Calculated results with some random noise added

{"formula": "ZnS", "sg": "F-43m", "case": "In migration by the vacancy mechanism, zinc-blende, on Zn's site, paired with a vacancy of Zn, charge -1", "xc": "approximate DFT-HSE06", "3D migration barrier [eV]": 1.29}
{"formula": "AlAs", "sg": "F-43m", "case": "In migration by the vacancy mechanism, zinc-blende, on Al's site, paired with a vacancy of Al, charge -3", "xc": "approximate DFT-HSE06", "3D migration barrier [eV]": 2.02}